Neural-network predictions for real and hypothetical materials:

With ML-r2SCAN, we obtain for the (01-12) surface of Cs3SbH2 in R-3m a surface energy of 0.1 J/m2.